Surrogate-model predictions for materials that may not exist (not first-principles results):

Compound; Symmetry; System; Method; Remark; Transition level ε(0/1-) measured from the VBM [eV]
Al10 O16 Zn1; R3m, rhombohedral; N dopant on an O site; ML-r²SCAN with HSE06 band edges; further charges may be stable; 2.00
hafnia; P2_1/c, monoclinic; Zr dopant on a Hf site; ML-PBE0; further charges may be stable; 5.96
FeTe2; Pnnm; Sb on Te's site; ML-HSE06 hybrid DFT; further charges may be stable; 0.10
Al1 Na1 O6 Si2; C2/c, monoclinic; Na vacancy defect; ML-r²SCAN with HSE06 band edges; further charges may be stable; 1.55
HfGeS4; C2/m; S vacancy; ML-HSE06 hybrid DFT; further charges may be stable; 1.40
Ba1 O17 Si5 Y4; P2_1/m, monoclinic; Ga dopant on a Si site; ML-r²SCAN with HSE06 band edges; further charges may be stable; 1.48
ordered In0.5Al0.5Sb; I-42d, tetragonal; Cr dopant on an In site; ML-HSE06 hybrid DFT; further charges may be stable; 0.40
AgGaGeS4; P1; S on Ga's site; ML-r²SCAN with HSE06 band edges; further charges may be stable; 1.35